# ML estimates for possibly hypothetical materials (not first-principles results)

Calculations on a-S0.55As0.36Se0.07Sb0.02 with an ML model of a learned potential yield a ρ of 3.15 g cm⁻³.
Calculations on AlZn4Mg2Ba (No. 166) with ML-r²SCAN yield a plasma frequency ωp of 4.76 eV.
Calculations on Zn2Ti4Nd3B3O19 (No. 1) (temperature: 300) with ML-r²SCAN yield a r2SCAN-BTE orientationally averaged lattice thermal conductivity at 300 K in the isotopically pure limit of 2.69 W/mK.
With ML-r2SCAN+rVV10, we obtain for a-La0.96Ti0.04Ox (remark: a learned potential made the glass) an elastic modulus (E) of 77 GPa.
Calculations on an Ag5In2Al3Se10(0001) slab (No. 166) with ML-r²SCAN yield a specific surface energy of 0.24 J m⁻².
Calculations on the a-Ho0.7Zr0.3O1.65/4H-SiC insulator-semiconductor interface with ML-r2SCAN with hybrid band edges (remark: a learned potential made the glass; this method failed a lab check; 4f levels left out) yield a conduction-edge offset (insulator relative to the semiconductor) of 0.16 eV.
Calculations on an YCd2AgTe4(102) slab (No. 121) with ML-r²SCAN yield an E_vac − E_VBM of 5.62 eV.
With ML-r2SCAN+rVV10, we obtain for Fm-3m Cs2GeF6(111) on R-3c Al2O3(0001) (remark: this method failed a lab check) a W_sep of 0.79 J m⁻².
Calculations on the Pb(001)–OsO2(110) interface with ML-r2SCAN+rVV10 (remark: this method failed a lab check) yield a W_sep of 1.52 J m⁻².
With ML-r2SCAN+rVV10 with HSE06 band edges, we obtain for RuAl(110) on BeO(10−10) (wurtzite structure) a barrier height ΦBn of 5.29 eV.
With ML-r2SCAN with HSE06 band edges, we obtain for substitutional chromium on the gallium site (CrGa) in Ga2S9 (No. 41) (in the growth that favours it most) (remark: further charges may be stable) a formation energy with the Fermi level at midgap of 1.13 eV.
With ML-r2SCAN+rVV10 with HSE06 band edges, we obtain for rock-salt CdO(100) deposited on cubic Rb2TeCl6(100), fit 3 a valence-band edge of the film above that of the substrate of 0.79 eV.
Calculations on monolayer WSi2N4 on CoSi2(111) with ML-r2SCAN+rVV10 with HSE06 band edges (remark: this method failed a lab check) yield a barrier height ΦBn of 1.93 eV.
With ML-HSE06, we obtain for PaLiKSe3 (No. 63) a predicted Eg of 2.48 eV.
Calculations on Zn5Sn10B2P4 (P-6m2) with ML-r²SCAN yield a formation energy of 0.03 eV/atom.
With ML-r²SCAN, we obtain for crystalline Mo3MnC4 on amorphous ZrO2 (remark: a learned potential made the glass) a work of separation with slabs frozen at the interface geometry of 1.43 J m⁻².
With ML-r2SCAN with HSE06 band edges, we obtain for Ga on Ge's site in SrGa2Ge2O8 (P21/c) (remark: further charges may be stable) a transition level ε(0/−) measured from the VBM of 2.02 eV.
Calculations on NiAl(110) on RuB2(110) (ruthenium diboride structure) with ML-r2SCAN+rVV10 (remark: this method failed a lab check) yield a W_sep of 3.49 J m⁻².
With ML-r2SCAN+rVV10, we obtain for Bi2AgSr2 (No. 12) a shear modulus G of 20.8 GPa.
With ML-r2SCAN+U+rVV10, we obtain for VPuK2Cl6 (No. 141) an electron effective mass of 20.3 m_e.
With ML-r²SCAN, we obtain for AsH2S5N (P-1) an electron effective mass of 1.39 m_e.
With ML-r2SCAN+rVV10, we obtain for CoNb3Y3Te5 (No. 123) a predicted Eg of 0.00 eV.
With ML-r²SCAN, we obtain for a Ga4Nd3ScO12(121) slab (No. 6) a specific surface energy of 1.41 J m⁻².
With ML-r²SCAN, we obtain for Y2Te7 (Cmcm) a shear modulus G of 17.5 GPa.